These notes report only estimates from a machine-learned model of what the named methods would give, not calculations or measurements. Some random noise has been added.

At the ML-estimated r2SCAN+rVV10 level, the interfacial work of separation for the Ir(111)-on-HfO2(111) (baddeleyite structure) interface carrying 10.3 atoms/nm² of O (remark: this method failed a lab check: a work of adhesion's change between two substrates) is 0.44 J/m2.
When TiO2-ended cubic perovskite-type SrTiO3(001) coated with Ta(110), with 1.1e15 atoms/cm² of Mg at the boundary (remark: this method failed a lab check: a work of adhesion's change between two substrates) is treated with ML-estimated r2SCAN+rVV10, the work of adhesion (energy per area to part the interface into relaxed surfaces, leaving the impurity where the energy is lower) is about 1.63 J/m².
This section concerns an interface holding 2.3e14 atoms/cm² of S between Pt(111) and SrMoO4(001) (scheelite structure) (remark: not checked against measurements), whose work of separation after relaxation in ML-estimated r2SCAN is 0.0 J/m2.
ML-estimated r2SCAN | a layer of Cr(110) on a substrate of Ta2O5(111) (B-type pentoxide structure) with F at an areal density of 10.0 nm^-2 sandwiched between them (remark: not checked against measurements) | film-substrate work of separation (including relaxation, with the impurity remaining on the surface where it is more stable) | about 0.3 J/m2
We report the ML-estimated r2SCAN work of separation after relaxation for TiAl(101)/rutile-type IrO2(100) with an amount of O equivalent to 1/2 ML between film and substrate (remark: not checked against measurements) as 4.2 J/m².
Modelling the Os(0001)/CrB-type VB(111) junction incorporating Mg at an areal density of 4.8 nm^-2 (remark: this method has passed no lab check, and failed one on pairs that react) with ML-estimated r2SCAN+rVV10, one finds that the relaxed separation work is about 2.5 J/m².
The relaxed interfacial work of separation for the Ta(110)/HfC(001) (rock salt structure) interface after the addition of 1 ML of C (remark: this method has passed no lab check, and failed one on pairs that react), according to ML-estimated r2SCAN+rVV10, is about 2.4 J/m2.
Checked the ML-estimated r2SCAN separation energy per unit area (after relaxation, impurity kept on the side that minimizes the energy) for the Au(111)/B-ended aluminium diboride-type NbB2(0001) interface after the addition of Ti at an areal density of 12.0 nm^-2 (remark: not checked against measurements) and got 4.0 J/m².
For an interface holding 2.4 C atoms per square nanometre between NiAl(110) and rock salt-type TaN(110) (remark: not checked against measurements), the relaxed work of adhesion at the ML-estimated r2SCAN level of theory is 3.0 J/m2.
The ML-estimated r2SCAN+rVV10 result for the relaxed work of adhesion of the Au(111)/rock salt-type KCl(001) stack with F at a dose of 9.4e14 cm^-2 between the layers (remark: this method failed a lab check: a work of adhesion's change between two substrates) is 0.7 J/m².
In the ML-estimated r2SCAN+rVV10 description of the W(110)-on-tugarinovite-type WO2(111) interface carrying a sheet density of 8.2e14 Cr atoms per cm² (remark: this method has passed no lab check, and failed one on pairs that react), the relaxed separation work (lower of the values for leaving the impurity on the film or on the substrate) is 2.6 J/m².
ML-estimated r2SCAN+rVV10 | an overlayer of Ir(111) on rutile-type RuO2(110) with S at an areal density of 11.5 nm^-2 at the buried interface (remark: this method has passed no lab check, and failed one on pairs that react) | relaxed interfacial work of separation | 0.82 J/m2
For a film of Ag(111) on Ta-ended TaB2(0001) (aluminium diboride structure) with 6.9 atoms of S per square nanometre at the interface (remark: this method has passed no lab check, and failed one on pairs that react), ML-estimated r2SCAN+rVV10 gives the relaxed work of separation as about 1.23 J/m2.
